Note: every value here is a machine-learned estimate of the named method's result; none was calculated or measured. Some random noise has been added.

If ML-predicted HSE06 hybrid DFT is used for the (Al$_\text{Ga}$–Mo$_\text{Ga}$) defect complex in zinc-blende GaAs (F$\bar{4}$3m, no. 216), the resulting association energy for neutral defects (> 0 is attractive) is 0.6 eV.
Checked the ML-predicted HSE06 hybrid DFT binding energy of the complex (neutral defects, energy cost of separating the pair) for Sn on the Cu site neighboring Ta on the Cu site (SnCu–TaCu) in cuprite (Cu2O) and got 1.2 eV.
For a single Li atom replacing W and a vacancy left by a missing W atom on neighbouring sites in 1L-WSe2, the ML-predicted HSE06 hybrid DFT neutral-pair binding energy (positive when the pair is more stable than its separate neutral parts) is 1.2 eV.
Result for a vacancy of O next to interstitial Ru in wurtzite BeO (P63mc), ML-predicted HSE06 hybrid DFT level, complex binding energy (energy released on pairing) for neutral defects: about 3.77 eV.
The short answer is that the ML-predicted HSE06 hybrid DFT E_bind (neutral defects, energy cost of separating the pair) for Co on Al's site next to interstitial Na in zinc-blende AlAs (F-43m) is 0.68 eV.
